# Machine-learning estimates for materials that may not exist (not first-principles results)

crystalline W3Ir–a-ZrO2 interface; ML-r2SCAN (remark: a learned potential made the glass); work of separation with slabs frozen at the interface geometry: 3.26 J/m2
crystalline HfAlN2–a-ZrO2 interface; ML-r2SCAN (remark: a learned potential made the glass); work of separation with slabs frozen at the interface geometry: 3.55 J/m2
Ti3Pb–a-SiO2 interface; ML-r2SCAN (remark: a learned potential made the glass); work of separation with slabs frozen at the interface geometry: 0.74 J/m2
largely disordered Al3Pb–a-HfSiO4 interface; ML-r2SCAN (remark: a learned potential made the glass); work of separation with slabs frozen at the interface geometry: 0.88 J/m2
NiV on amorphous ZrO2; ML-r2SCAN (remark: a learned potential made the glass); work of separation with slabs frozen at the interface geometry: 3.00 J/m2
largely disordered Mo3Ir–a-Al2O3 interface, interfacial oxygen 2 nm⁻²; ML-r2SCAN (remark: a learned potential made the glass); work of separation with slabs frozen at the interface geometry: 2.42 J/m2
CaNb–a-SiO2 interface; ML-r2SCAN (remark: a learned potential made the glass); work of separation with slabs frozen at the interface geometry: 2.72 J/m2
crystalline NiW on amorphous ZrO2; ML-r2SCAN (remark: a learned potential made the glass); work of separation with slabs frozen at the interface geometry: 3.09 J/m2
Pd3Ru–a-HfO2 interface; ML-r2SCAN (remark: a learned potential made the glass); work of separation with slabs frozen at the interface geometry: 1.31 J/m2
Ru3Ta on amorphous SiO2; ML-r2SCAN (remark: a learned potential made the glass); work of separation with slabs frozen at the interface geometry: 1.16 J/m2
Bi3Lu on amorphous HfO2; ML-r2SCAN (remark: a learned potential made the glass); work of separation with slabs frozen at the interface geometry: 1.44 J/m2
crystalline W3YC4–a-Al2O3 interface; ML-r2SCAN (remark: a learned potential made the glass); work of separation with slabs frozen at the interface geometry: 1.80 J/m2
TiZr–a-Al2O3 interface, interfacial oxygen 7 nm⁻²; ML-r2SCAN (remark: a learned potential made the glass); work of separation with slabs frozen at the interface geometry: 2.49 J/m2
TiPt–a-HfO2 interface, interfacial oxygen 2 nm⁻²; ML-r2SCAN (remark: a learned potential made the glass); work of separation with slabs frozen at the interface geometry: 3.76 J/m2
crystalline W3Pt–a-HfSiO4 interface; ML-r2SCAN (remark: a learned potential made the glass); work of separation with slabs frozen at the interface geometry: 1.87 J/m2
Zn3Cd–a-HfO2 interface, interfacial oxygen 4.5 nm⁻²; ML-r2SCAN (remark: a learned potential made the glass); work of separation with slabs frozen at the interface geometry: 2.97 J/m2
Cu3La on amorphous ZrO2; ML-r2SCAN (remark: a learned potential made the glass); work of separation with slabs frozen at the interface geometry: 2.85 J/m2
largely disordered Ni3W–a-ZrO2 interface, interfacial oxygen 4.5 nm⁻²; ML-r2SCAN (remark: a learned potential made the glass); work of separation with slabs frozen at the interface geometry: 3.06 J/m2
Au3Mn–a-ZrO2 interface; ML-r2SCAN (remark: a learned potential made the glass); work of separation with slabs frozen at the interface geometry: 0.80 J/m2
crystalline MoTaC2 on amorphous Al2O3; ML-r2SCAN (remark: a learned potential made the glass); work of separation with slabs frozen at the interface geometry: 1.16 J/m2
largely disordered RuZr–a-SiO2 interface; ML-r2SCAN (remark: a learned potential made the glass); work of separation with slabs frozen at the interface geometry: 3.00 J/m2
largely disordered CaTi–a-HfO2 interface; ML-r2SCAN (remark: a learned potential made the glass); work of separation with slabs frozen at the interface geometry: 3.82 J/m2
crystalline V3MoC4 on amorphous Al2O3; ML-r2SCAN (remark: a learned potential made the glass); work of separation with slabs frozen at the interface geometry: 0.82 J/m2
SrY–a-ZrO2 interface; ML-r2SCAN (remark: a learned potential made the glass); work of separation with slabs frozen at the interface geometry: 3.67 J/m2